# Values estimated by a neural network (not calculations)

formula & symmetry & functional & estimated band gap [eV] \\
\hline
TaBa$_{3}$As$_{3}$O & No. 62 & ML-DFT-HSE06 & 1.70 \\
C$_{23}$H$_{34}$O$_{3}$ & No. 1 & ML-DFT-HSE06 & 4.95 \\
MoCa$_{6}$O$_{8}$ & No. 139 & ML-DFT-HSE06 & 1.87 \\
OsCd$_{2}$O$_{6}$ & No. 136 & ML-DFT-HSE06 & 1.41 \\
AuPbOCl & Cmcm & ML-DFT-HSE06 & 1.79 \\
Mg2SiTe4 & I-4 & ML-DD-r2SCANH with spin-orbit coupling & 2.33 \\
CaZn3S4 & P-421m & ML-DFT-HSE06 & 3.20 \\
V$_{2}$TiN$_{6}$ & No. 7 & ML-DFT-HSE06 & 0.11 \\
Sc$_{4}$LaAs$_{5}$ & No. 12 & ML-DFT-HSE06 & 0.00 \\
Fe$_{32}$In$_{31}$Ir & No. 215 & ML-DFT-HSE06 & 0.00 \\
Co7O2(PO6)(PO4) & Imma & ML-DFT-HSE06 & 3.36 \\
Ni$_{2}$Ce$_{7}$Te$_{2}$ & No. 44 & ML-DFT-HSE06 & 0.00 \\
MgBiO2Cl & P21/m & ML-DD-RSH-CAM with spin-orbit coupling & 5.57 \\
Y4Cr12SiGe3S32 & P-1 & ML-DFT-HSE06 & 1.91 \\
In$_{4}$Cs$_{9}$Fr$_{3}$O$_{12}$ & No. 108 & ML-DFT-HSE06 & 3.07 \\
Cs$_{2}$POF$_{5}$ & No. 107 & ML-DFT-HSE06 & 6.91 \\
Bi$_{2}$SrB$_{4}$O$_{10}$ & No. 2 & ML-DFT-HSE06 & 4.93 \\
MgK$_{4}$Br$_{6}$ & No. 63 & ML-DFT-HSE06 & 5.18 \\
Na2FeO2 & Immm & ML-DFT-HSE06 & 2.44 \\
ScMgCuS$_{3}$ & No. 160 & ML-DFT-HSE06 & 1.94 \\
Pt$_{2}$CaSr$_{7}$O$_{12}$ & No. 155 & ML-DFT-HSE06 & 3.96 \\
Tl$_{2}$PoI$_{2}$Br$_{4}$ & No. 87 & ML-DFT-HSE06 & 2.44 \\
Y$_{6}$La$_{2}$Te$_{3}$S$_{9}$ & No. 16 & ML-DFT-HSE06 & 1.27 \\
Lu$_{7}$YS$_{16}$ & No. 71 & an ML model of an optimally tuned hybrid with spin-orbit coupling & 2.46 \\